A fitted model's guesses for real and hypothetical materials (not calculations).

crystal; space group; functional; result
MoInV2F14; Fm-3m; ML-r²SCAN+U; m_h 10 m_0
Fe3ZrMgS3O6; I-4; ML-r²SCAN, averaged at 300 K, over all directions; average hole effective mass 7 m_0
C13H11ClN2OPt; Pc; ML-r²SCAN+rVV10; m_h 7 m_0
CaSr2SiO5; P4/ncc; ML-r²SCAN; m_h 2.3 m_0
AlScTeO6; P42nm; ML-r²SCAN+rVV10; m_h 1.7 m_0
U4I7Cl4F; P21; ML-r²SCAN+rVV10; m_h 26 m_0
Mn3Rb2Cl8; C2/m; ML-r²SCAN+U+rVV10; m_h 12 m_0
C11H15Cl6NO3; P21; ML-r²SCAN+rVV10; m_h 13 m_0
C30H28Cu2I6O12; P-1; ML-r²SCAN+rVV10; m_h 8 m_0
C8H4O4Sn; C2/m; ML-r²SCAN+rVV10; m_h 4 m_0
C14H9LaN2O10; P-1; ML-r²SCAN+rVV10; m_h 11 m_0
Y2ZrS5; Cmcm; ML-r²SCAN+rVV10; m_h 0.8 m_0
Cu4Li2S3; P31m; ML-r²SCAN+rVV10, without spin-orbit coupling, averaged at 300 K, over all directions; average hole effective mass 0.8 m_0
C12H12N4O7; P21; ML-r²SCAN+rVV10; m_h 10 m_0
SnSiO3; P2/c; ML-r²SCAN; m_h 2.3 m_0
NpNaCs2Se4; P2/m; ML-r²SCAN+rVV10; m_h 2.7 m_0